Estimates from a network trained on simulations for real and hypothetical materials

Task: estimate the ML-r2SCAN+rVV10 with HSE06 band edges result for palladium(001) in contact with lithium oxide (111).
Answer: n-type Schottky barrier 4.75 eV